Estimated by a model fitted to DFT

beta-Si3N4 (P63/m), As on N's site next to Sr on Si's site | ML-predicted DFT-HSE06 (remark: shallow levels aren't counted) | transition level ε(+/0) measured from the VBM: 1.33 eV
hexagonal La2O3 (P-3m1, trigonal), nearest-neighbor Se_O–Ni_i pair | ML-DFT-HSE06 | binding energy for n-type limit, EF = Ec (energy cost of separating the pair): 0.67 eV
m-HfO2, nearest-neighbor Be_Hf–V_O pair | ML-DFT-HSE06 | binding energy for neutral defects (energy cost of separating the pair): 7.14 eV
zircon-type ZrSiO4, diffusion of interstitial niobium, q = +5 | ML-predicted DFT-r2SCAN | migration barrier: 1.08 eV
h-BN (P63/mmc, hexagonal), nearest-neighbor Hf_B–La_B pair | surrogate DFT-HSE06 | binding energy for (Hf_B-La_B) (q = +2) formed from Hf_B (q = +1) + La_B (q = +1) (energy cost of separating the pair): 0.38 eV
MgO, tellurium–vacancy pair moving on the oxygen sublattice, q = 0 | estimated DFT-r2SCAN | migration barrier: 4.92 eV
diamond cubic Si (Fd-3m), Au on Si's site next to interstitial Cu | ML-DFT-HSE06 | binding energy for (Au_Si-Cu_i) (q = -1) formed from Au_Si (q = -1) + Cu_i (q = 0) (energy cost of separating the pair): 1.16 eV
SiC (F-43m), In migration by the vacancy mechanism, 3C, on C's site, paired with a vacancy of C, charge +1 | ML-estimated DFT-HSE06 | migration barrier: 7.08 eV
monoclinic ZrO2 (P21/c), C on O's site next to In on Zr's site | ML-predicted DFT-HSE06 | binding energy for (C_O-In_Zr) (q = -3) formed from C_O (q = -2) + In_Zr (q = -1) (energy cost of separating the pair): -0.18 eV
diamond-cubic Ge (Fd-3m), In on Ge's site next to Te on Ge's site | ML-estimated DFT-HSE06 | binding energy for neutral defects (energy cost of separating the pair): 1.63 eV
cubic diamond (C), nearest-neighbor Ga_C–Si_C pair | surrogate DFT-HSE06 | binding energy for (Ga_C-Si_C) (q = 0) formed from Ga_C (q = 0) + Si_C (q = 0) (energy cost of separating the pair): -0.99 eV
fluorite CaF2, nearest-neighbor Be_Ca–Sb_Ca pair | estimated DFT-HSE06 | binding energy for neutral defects (energy cost of separating the pair): 0.5 eV
HfZrO4 (Pc, monoclinic), nearest-neighbor Mg_Zr–Hf_i pair, chemically ordered alloy | estimated DFT-HSE06 | binding energy for EF = Ev + Eg/2 (energy cost of separating the pair): 2.55 eV
cubic In2O3, nearest-neighbor Ge_In–Te_O pair | ML-estimated DFT-HSE06 | binding energy for (Ge_In-Te_O) (q = +7) formed from Ge_In (q = +1) + Te_O (q = +6) (energy cost of separating the pair): -1.09 eV
sinoite (Si2N2O), nearest-neighbor F_O–W_Si pair | ML-estimated DFT-HSE06 | binding energy for (F_O-W_Si) (q = +1) formed from F_O (q = +1) + W_Si (q = 0) (energy cost of separating the pair): 1.21 eV
GaN, nearest-neighbor Fe_Ga–La_Ga pair | ML-predicted DFT-HSE06 | binding energy for (Fe_Ga-La_Ga) (q = 0) formed from Fe_Ga (q = 0) + La_Ga (q = 0) (energy cost of separating the pair): 0.13 eV
InGaZnO4 (P2/m), Nb on In's site next to Nb on Zn's site, an ordered alloy | estimated DFT-HSE06 | binding energy for (Nb_In-Nb_Zn) (q = +3) formed from Nb_In (q = +2) + Nb_Zn (q = +1) (energy cost of separating the pair): -0.34 eV
zinc-blende BAs, nearest-neighbor F_As–F_As pair | surrogate DFT-HSE06 | binding energy for (F_As-F_As) (q = +2) formed from F_As (q = +1) + F_As (q = +1) (energy cost of separating the pair): 1.22 eV
α-quartz SiO2, diffusion of interstitial copper, q = -1 | surrogate DFT-HSE06 | migration barrier: 0.19 eV
alpha-Al2O3 (R-3c, rhombohedral), nearest-neighbor Be_Al–V_Al pair | surrogate DFT-HSE06 | binding energy for (Be_Al-V_Al) (q = -1) formed from Be_Al (q = -1) + V_Al (q = 0) (energy cost of separating the pair): 0.74 eV
beta-Ga2O3 (C2/m, monoclinic), nearest-neighbor Ca_Ga–Cd_Ga pair | surrogate DFT-HSE06 | binding energy for (Ca_Ga-Cd_Ga) (q = -1) formed from Ca_Ga (q = -1) + Cd_Ga (q = 0) (energy cost of separating the pair): 0.16 eV
rutile SnO2 (P42/mnm), Si on Sn's site next to a vacancy of Sn | ML-predicted DFT-HSE06 (remark: shallow levels aren't counted) | transition level ε(+/0) measured down from the CBM: 1.92 eV
2H-WS2 (P63/mmc, hexagonal), nearest-neighbor B_W–La_W pair | ML-estimated DFT-HSE06 | binding energy for neutral defects (energy cost of separating the pair): 1.88 eV
ZnO, nearest-neighbor C_O–F_i pair | estimated DFT-HSE06 | binding energy for (C_O-F_i) (q = +1) formed from C_O (q = +2) + F_i (q = -1) (energy cost of separating the pair): 2.44 eV
Ir (Fm-3m), Li migration by the vacancy mechanism, fcc, on Ir's site, paired with a vacancy of Ir | ML-predicted DFT-r2SCAN | migration barrier: 2.02 eV
zinc-blende SiGe, nearest-neighbor S_Si–Li_i pair, chemically ordered alloy | ML-estimated DFT-HSE06 | binding energy for (S_Si-Li_i) (q = +2) formed from S_Si (q = +1) + Li_i (q = +1) (energy cost of separating the pair): -0.13 eV
ZnSe, nearest-neighbor C_Zn–I_Se pair | estimated DFT-HSE06 | binding energy for (C_Zn-I_Se) (q = +1) formed from C_Zn (q = 0) + I_Se (q = +1) (energy cost of separating the pair): 0.76 eV
HfSiO4 (I41/amd), Cd on Si's site next to Si on Hf's site | estimated DFT-HSE06 | binding energy for (Cd_Si-Si_Hf) (q = -1) formed from Cd_Si (q = -1) + Si_Hf (q = 0) (energy cost of separating the pair): 1.2 eV
zinc-blende ZnS (F-43m), Al on Zn's site next to Ta on Zn's site | ML-DFT-HSE06 (remark: shallow levels aren't counted) | transition level ε(2+/+) measured from the VBM: 2.46 eV
quartz-type GeO2, nearest-neighbor C_O–Te_O pair | estimated DFT-HSE06 (remark: shallow levels aren't counted) | transition level ε(4+/3+) measured from the VBM: 0.58 eV
AlAs, nearest-neighbor Sr_Al–Ti_Al pair | ML-predicted DFT-HSE06 (remark: shallow levels aren't counted) | transition level ε(2+/+) measured from the VBM: 0.03 eV
garnet Y3Al5O12, carbon–vacancy pair moving on the oxygen sublattice, q = -2 | estimated DFT-HSE06 | migration barrier: 3.49 eV